Estimates, from a fitted model

Columns: ML-estimated Debye temperature θ_D [K]; ML-estimated formation enthalpy [eV per atom]
Rb1.32K0.68Cr3As3 206, -0.40
MnCeGe3 270, -0.54
F-43m Nb0.85Co0.4Cr0.6Sb 329, -0.30
NbLiSi 473, -0.49
IrNiV 425, -0.32
Be2Ca 594, 0.03
GaNb2Se4 243, -0.93
PdC12 759, 0.19